Approximate values: calculated results with some random noise added.

As for Fe_{i} migration in diamond-cubic Si (Fd-3m, q=+1, unpaired electrons: 3) (remark: The lowest form's or the saddle's largest moves, in the smaller cell and then in HSE06, add up to over 0.8 Å, so HSE06's value is less sure), the 3D migration barrier with approximate r2SCAN meta-GGA comes out at 0.42 eV.
When K migration by the interstitial mechanism in SiC (P63mc, 4H, charge +1) (remark: r2SCAN's barrier changed by -0.42 eV from the smaller supercell to the larger, so it may not be converged in the cell's size; At the highest saddle the closed shell isn't the lowest electronic state) is treated with approximate HSE06 hybrid DFT, the migration energy for two-dimensional diffusion in the (0 0 1) plane is about 1.98 eV.
The value we adopt for the approximate r2SCAN meta-GGA migration energy for two-dimensional diffusion in the (0 0 1) plane of P migration by the interstitial mechanism in SiC (P63mc, 4H, charge -1) is about 1.15 eV.
Modelling O-vacancy-assisted migration of O-site C in rutile GeO2 (P42/mnm, q=0, unpaired electrons: 2) (remark: In HSE06 the form with 0 unpaired electrons is 0.08 eV lower, and its own barrier is 2.84 eV) with approximate r2SCAN meta-GGA, one finds that the 3D migration barrier is about 2.60 eV.
The value we adopt for the approximate r2SCAN meta-GGA 3D migration barrier of B-vacancy-assisted migration of B-site Ti in zinc blende BAs (F-43m, q=-2) (remark: In r2SCAN, at the lowest form, the triplet lies only +0.22 eV from the closed shell before it relaxes, and it has a path only in the smaller cell) is about 3.91 eV.
For F_{i} migration in zinc blende GaAs (F-43m, q=-1), approximate HSE06 hybrid DFT gives the 3D migration barrier as about 0.79 eV.
Question: For Hf migration by the vacancy mechanism in In2O3 (Ia-3, bixbyite, on In's site, paired with a vacancy of In, charge -2), what is the 3D migration barrier in approximate r2SCAN meta-GGA? Answer: about 3.03 eV.
The predicted migration energy for two-dimensional diffusion in the (1 1 1) plane for S_{i} migration in rock salt MgO (Fm-3m, q=+2), using approximate HSE06 hybrid DFT, is 0.34 eV.
